Estimated by a model fitted to DFT

## hexagonal TaSi₂ (0001) on top of hexagonal LaSeF (0001)
ML-r²SCAN+rVV10 results
remark: this method failed a lab check: work of separation
work of separation per unit area: 1.32 J m⁻²

## Fd-3m TiW(100) [bcc (100)] on P63/mmc Ti3Al(10-10)
ML-r²SCAN+rVV10 results
work of separation per unit area: 3.98 J m⁻²

## orthorhombic Pd₂B (010) on top of orthorhombic SrSn (010)
ML-r²SCAN+rVV10 results
work of separation per unit area: 2.12 J m⁻²

## Ca (111) on top of anti-CdI2-structured Ta₂C (0001)
ML-r²SCAN+rVV10 results
remark: this method has passed no lab check, and failed one on pairs that react
interface separation energy: 2.24 J m⁻²

## cubic Si (111) on top of monoclinic Gd₃BiO₃ (001)
ML-r²SCAN+rVV10 results
work of separation per unit area: 1.73 J m⁻²

## Cmcm Sr3Sn2O7(100) on I-42d ZnGeP2(101)
ML-r²SCAN+rVV10 results
work of separation per unit area: 0.79 J m⁻²

## tetragonal InGaAs₂ (100) [zincblende (110)] on top of rhombohedral RbTmO₂ (101̄4)
ML-r²SCAN+rVV10 results
work of separation per unit area: 0.59 J m⁻²

## Im-3m Nb(110) on I4/mmm Ba3In2O6(001)
ML-r²SCAN+rVV10 results
remark: this method failed a lab check: work of separation
work of separation per unit area: 1.65 J m⁻²